Properties predicted by machine learning for known or invented materials.

Se₁₅H₁₅NO₃S in P1̄ / ML-r²SCAN+rVV10 / CBM effective mass: 1.7 m_e
Ac₂MgN₂I₂ in I4/mmm / ML-r²SCAN+rVV10 / CBM effective mass: 0.4 m_e